Estimated by a model fitted to DFT

With surrogate r2SCAN+rVV10, we obtain for Im-3m Na(100) on P63mc CdBr2(0001) [4H polytype] (remark: this method failed a lab check: work of separation) a work of separation of 0.37 J/m^2.
Calculations on Ti3AlN (100)/LiF (100) with surrogate r2SCAN+rVV10 (remark: this method failed a lab check: work of separation) yield a work of separation of 1.13 J/m^2.
Calculations on Pt2Ge3 (001)/La2O2Se (0001) with surrogate r2SCAN+rVV10 (remark: this method failed a lab check: work of separation) yield a work of separation of 1.12 J/m^2.
Calculations on P6222 NbGe2(10-11) on Fd-3m MgCu2(100) with surrogate r2SCAN+rVV10 yield a work of separation of 2.63 J/m^2.
Calculations on TiGe2 (111)/tetragonal YSi2 (103) with surrogate r2SCAN+rVV10 yield a work of separation of 1.59 J/m^2.
Calculations on Cmcm HfTe5(010) on Fm-3m TbN(100) with surrogate r2SCAN+rVV10 (remark: this method failed a lab check: work of separation) yield a work of separation of 0.52 J/m^2.
Calculations on Ru7B3 (10-10)/MgCu2 (100) with surrogate r2SCAN+rVV10 yield a work of separation of 3.74 J/m^2.
With surrogate r2SCAN+rVV10, we obtain for Fd-3m ZrW2(100) on Fm-3m Co2MnSi(110) a work of separation of 4.28 J/m^2.
With surrogate r2SCAN+rVV10, we obtain for TiAl (101) on top of Li3PO4 (110) (remark: this method failed a lab check: a work of adhesion's change between two substrates) a work of separation of 0.74 J/m^2.
Calculations on Yb (111)/MoSi2 (001) with surrogate r2SCAN+rVV10 yield a work of separation of 2.88 J/m^2.
With surrogate r2SCAN+rVV10, we obtain for VP (10-10)/LaNbO4 (110) (remark: this method failed a lab check: work of separation) a work of separation of 0.49 J/m^2.
Calculations on Ta3B2 (111)/Zr (0001) with surrogate r2SCAN+rVV10 yield a work of separation of 4.51 J/m^2.
Calculations on MgAl2C2 (0001)/Na2HgO2 (001) with surrogate r2SCAN+rVV10 yield a work of separation of 0.62 J/m^2.
Calculations on Ru (10-10)/NbRh3 (100) with surrogate r2SCAN+rVV10 yield a work of separation of 5.81 J/m^2.
Calculations on La2O2Te (103)/RbYS2 (10-14) with surrogate r2SCAN+rVV10 yield a work of separation of 1.05 J/m^2.
With surrogate r2SCAN+rVV10, we obtain for Ga (100)/Na3OCl (100) (remark: this method failed a lab check: work of separation) a work of separation of 1.1 J/m^2.
Calculations on Mo2C (010)/LiZnN (110) with surrogate r2SCAN+rVV10 (remark: this method failed a lab check: work of separation) yield a work of separation of 2.89 J/m^2.
Calculations on Pbam Ti9Se2(010) on I4/mmm La2BiO2(103) with surrogate r2SCAN+rVV10 yield a work of separation of 1.48 J/m^2.
With surrogate r2SCAN+rVV10, we obtain for ZrNi3 (10-10)/InTe (100) a work of separation of 2.15 J/m^2.
Calculations on Bi (0001) on top of O-terminated PdCoO2 (0001) with surrogate r2SCAN+rVV10 (remark: this method has passed no lab check, and failed one on pairs that react) yield a work of separation of 1.52 J/m^2.
With surrogate r2SCAN+rVV10, we obtain for CuTe (001)/Co2FeAl (110) a work of separation of 1.33 J/m^2.
Calculations on TaP (101)/Ba2TiSi2O8 (110) with surrogate r2SCAN+rVV10 (remark: this method failed a lab check: work of separation) yield a work of separation of 1.59 J/m^2.
With surrogate r2SCAN+rVV10, we obtain for HfB2 (10-11)/In (101) a work of separation of 1.95 J/m^2.
Calculations on NbSi2 (10-10)/Pr2O2S (01-11) with surrogate r2SCAN+rVV10 (remark: this method failed a lab check: work of separation) yield a work of separation of 1.48 J/m^2.